# A fitted model's guesses for known or invented materials

ML-HSE06 predicts that MnMoSeO6 (#18) has a predicted direct band gap of 3.55 eV.